Approximate values from a learned model.

Crystal  Space group  Theory  Maximum plasma energy ħω_p [eV]
Mn2As  Pm  ML-r2SCAN  1.95
Nb2Ni2Mg  P4_2/mnm  ML-r2SCAN  2.76
BaYSn2Se  P4/nmm  ML-r2SCAN+rVV10  4.09
Sc2GeZnAl2  P-6m2  ML-r2SCAN  4.68